Within ML-r2SCAN meta-GGA, hexagonal MnAl9FeGe2Rh2 (space group P6_3/mmc, no. 194) is found to have a Pugh's ductility index (B/G) of 1.82.

Si13H13NO5 (space group Pc) was studied in ML-r2SCAN+rVV10 shifted to the HSE06 gap, where its threshold energy for direct absorption of 1 per micrometer equals 3.48 eV.